Machine-learning estimates, not calculations

compound	theory	remark	work of interfacial separation [J m⁻²]
film of rhombohedral LaCuO3 (11-20) on orthorhombic Sc2S3 (001)	estimated r²SCAN+rVV10	this method failed a lab check: work of separation	1.63
film of double perovskite Ca3WO6 (10-1) on tetragonal BaTiO3 (110)	estimated r²SCAN+rVV10	-	2.45
Pm-3m YbPd(110) on Fm-3m Ar(100)	estimated r²SCAN+rVV10	this method failed a lab check: work of separation	0.18
film of fcc Au (111) on tetragonal Nb3Si (110)	estimated r²SCAN+rVV10	-	3.92